Machine-learning estimates, not calculations

| crystal | method | remark | work of separation [J/m²] |
|---|---|---|---|
| Al(111)/GaPO₄(011̄2) interface | surrogate r²SCAN+rVV10 | this method failed a lab check: a work of adhesion's change between two substrates | 1.3 |
| ScSe(100) [Fm3̄m] on Ti₂AlC(0001) [P6₃/mmc] | surrogate r²SCAN+rVV10 | - | 2.5 |
| I4/mmm TiH2(101) on Fm-3m SrF2(111) | surrogate r²SCAN+rVV10 | this method failed a lab check: work of separation | 0.4 |
| Rh(100) [Fm3̄m] on AgAlS₂(103) [I4̄2d] | surrogate r²SCAN+rVV10 | this method failed a lab check: work of separation | 2.6 |
| Ta₂Se(001) [P4/nmm] on Rb₂TeCl₆(100) [Fm3̄m] | surrogate r²SCAN+rVV10 | this method failed a lab check: work of separation | 0.2 |
| Ca(110) [Fm3̄m] on CuGaS₂(101) [I4̄2d] | surrogate r²SCAN+rVV10 | this method failed a lab check: work of separation | 2.2 |
| W(111) [Im3̄m] on Gd₂BiO₂(103) [I4/mmm] | surrogate r²SCAN+rVV10 | - | 2.6 |
| BaMoO₃(111) [Pm3̄m] on TiRe(111) [Pm3̄m] | surrogate r²SCAN+rVV10 | - | 3.4 |